ML estimates for real and hypothetical materials.

Calculations on MnCu₂S₃F₂ in Pnma with ML-r²SCAN yield a total magnetic moment per atom of 0.17 μB/atom.
With ML-r²SCAN, we obtain for calcium zinc rhodium fluoride (CaZn₂RhF₈) in P2/m a C12 of 50 GPa.
Calculations on intermetallic BeGa₂₃Fe₆Ru₂ in Amm2 with ML-r²SCAN yield a transport spin polarization Pt of 22 %.
With ML-r²SCAN, we obtain for strontium titanium zinc silicide (SrTiZnSi₂) in I-4m2 (remark: probably metallic, and in good metals electrons carry most of the heat) a minimum lattice thermal conductivity κ_min of 0.9 W/(m·K).
With ML-HSE06, we obtain for Li2ZnBr4 in Pnma a linear birefringence of 0.04.
With ML-r²SCAN, we obtain for Y2Rh2Pd in P4/mbm a lowest unscreened intraband plasma energy over electric-field directions of 2.6 eV.
With ML-r²SCAN, we obtain for BaPd5Sb3 in Cmcm a square root of the mean-square Fermi velocity of 4.1 ×10⁵ m/s.
Calculations on a ThCu₂P₂(10-11) (P-3m1)/Ba₄As₂O(001) (I4/mmm) junction with ML-r2SCAN+rVV10 yield a shortest interatomic distance across the interface of 2.5 angstrom.